Calculated results with some random noise added

Q: What does approximate HSE06 give for a single Si atom replacing C paired with Cl on the C sublattice at nearest-neighbour distance in 4H-SiC?
A: The binding energy (positive if they attract) (Cl_C(+3) + Si_C(0) → Cl_C–Si_C(+3)) is -0.17 eV.

Task: estimate the approximate HSE06 result for a C atom at an interstitial site beside Bi at a Si site in diamond cubic Si (remark: the host may rearrange around Bi_Si–C_i(0)).
Answer: neutral complex dissociation energy 1.32 eV

Q: What does approximate HSE06 give for the Si_Hf-Ta_Hf pair in polar orthorhombic HfO2?
A: The neutral binding energy is 0.16 eV.

Task: estimate the approximate HSE06 result for Hf at a La site beside F on the O site in hexagonal La2O3 (P-3m1).
Answer: binding energy (positive if they attract) (F_O(-1) + Hf_La(-1) → F_O–Hf_La(-2)) 0.11 eV